ML-r²SCAN+U gives Mn₂O₃Br [Pnma] a B_0 of 95 GPa.